Estimated by a model fitted to DFT

Q: What does estimated HSE06 give for a substitutional Cl impurity at the O site next to a substitutional As impurity at the Ti site ($\mathrm{Cl_{O}}$–$\mathrm{As_{Ti}}$) in anatase titanium dioxide (space group I4$_{1}$/amd)?
A: The pair binding energy (energy released on pairing) for $\mathrm{As_{Ti}}^{+}$ + $\mathrm{Cl_{O}}^{3+}$ ⇌ ($\mathrm{As_{Ti}}$-$\mathrm{Cl_{O}}$)$^{4+}$ is 0.12 eV.